material=Zn₀.₆Mg₀.₄Se, property=ML-estimated thermal conductivity, value=4.16 W/(m K)

material=As₂CdSr, property=ML-estimated thermal conductivity, value=1.07 W/(m K)

material=O₄PbZn₂, property=ML-estimated thermal conductivity, value=4.11 W/(m K)

material=Zn0.91Be0.09Se, property=ML-estimated thermal conductivity, value=7.4 W/(m K)

material=Cs₂GeH₂O₄, property=ML-estimated thermal conductivity, value=0.427 W/(m K)

material=BiCoSn, property=ML-estimated thermal conductivity, value=10.1 W/(m K)

material=GdKTb₄, property=ML-estimated thermal conductivity, value=2.17 W/(m K)

material=Cr₄Cs₃I₂₁Rb₆, property=ML-estimated thermal conductivity, value=0.434 W/(m K)